Estimated by a model fitted to DFT

{"formula": "TiSi2(010) [Fddd] deposited on orthorhombic SrCaGe(001)", "xc": "ML-r2SCAN+rVV10", "remark": "this method failed a lab check: work of separation", "work of separation [J/m^2]": 1.77}
{"formula": "skutterudite IrAs3(100) deposited on tetragonal Ba2SnO4(001)", "xc": "ML-r2SCAN+rVV10", "work of separation [J/m^2]": 0.66}
{"formula": "Nb(110) coating on YAlO3(001)", "xc": "ML-r2SCAN+rVV10", "remark": "this method failed a lab check: a work of adhesion's change between two substrates", "work of separation [J/m^2]": 2.08}
{"formula": "P6/mmm BaAg5(0001) on Im-3m W(100)", "xc": "ML-r2SCAN+rVV10", "work of separation [J/m^2]": 2.86}
{"formula": "rutile-type IrO2(101) deposited on trigonal CaMg2N2(0001)", "xc": "ML-r2SCAN+rVV10", "remark": "this method failed a lab check: work of separation", "work of separation [J/m^2]": 1.46}
{"formula": "cubic TaC(100) deposited on rhombohedral MgPSe3(0001)", "xc": "ML-r2SCAN+rVV10", "remark": "this method failed a lab check: work of separation", "work of separation [J/m^2]": 0.65}
{"formula": "P63/mmc Tc(10-10) on Pbcn Mo2C(101)", "xc": "ML-r2SCAN+rVV10", "work of separation [J/m^2]": 4.75}
{"formula": "B32 LiGa(100) deposited on tetragonal YB4(001)", "xc": "ML-r2SCAN+rVV10", "work of separation [J/m^2]": 2.64}
{"formula": "body-centered cubic Nb(110) deposited on tetragonal Na2HgO2(001)", "xc": "ML-r2SCAN+rVV10", "remark": "this method failed a lab check: work of separation", "work of separation [J/m^2]": 4.03}
{"formula": "cubic LaCd(110) deposited on cubic ZrOS(110)", "xc": "ML-r2SCAN+rVV10", "remark": "this method failed a lab check: work of separation", "work of separation [J/m^2]": 1.89}
{"formula": "orthorhombic antiperovskite Ba3GeO(010) deposited on cubic BaO(100)", "xc": "ML-r2SCAN+rVV10", "work of separation [J/m^2]": 0.68}
{"formula": "Co2Si-type Ni2Ge(101) deposited on orthorhombic Ti3B4(001)", "xc": "ML-r2SCAN+rVV10", "work of separation [J/m^2]": 3.85}